Machine-learning estimates, not calculations

| Formula | Theory | Remark | Ideal work of separation [J/m2] |
|---|---|---|---|
| I4/m Ti₅Te₄ (100) on top of P2₁/c MoO₂ (010) | ML-r2SCAN+rVV10 | - | 0.7 |
| Pm3̄m PaIr₃ (110) on top of Im3̄m W (100) | ML-r2SCAN+rVV10 | - | 5.7 |
| I4₁/amd MoB (001) on top of P4/nmm AcOBr (001) | ML-r2SCAN+rVV10 | this method failed a lab check: work of separation | 0.6 |
| Pnnm Ti2Se(110) on P63/mmc Tl(0001) | ML-r2SCAN+rVV10 | - | 1.8 |
| Fm-3m LiI(100) on Fdd2 Sr3P4(100) | ML-r2SCAN+rVV10 | - | 0.7 |
| P6₃/mmc Re (0001) on top of Pm3̄n Nb₃Te (111) | ML-r2SCAN+rVV10 | - | 4.2 |
| C2/m NbTe₂ (201̄) on top of P6₃/mmc Mg (101̄1) | ML-r2SCAN+rVV10 | - | 1 |
| Fm3̄m Fe₃Al (100) on top of I4̄2d CuInS₂ (110) | ML-r2SCAN+rVV10 | this method failed a lab check: work of separation | 2.3 |
| AgMg (110)/LiF (110) | ML-r2SCAN+rVV10 | this method failed a lab check: a work of adhesion's change between two substrates | 0.7 |
| Pnma BeAl₂O₄ (010) on top of F4̄3m BP (100) | ML-r2SCAN+rVV10 | - | 2.9 |
| Im3̄m W (110) on top of P2₁/c ZrO₂ (110) | ML-r2SCAN+rVV10 | this method failed a lab check: work of separation | 2 |
| P6/mmm ScB2(11-20) on Fd-3m LuRh2(111) | ML-r2SCAN+rVV10 | - | 4.3 |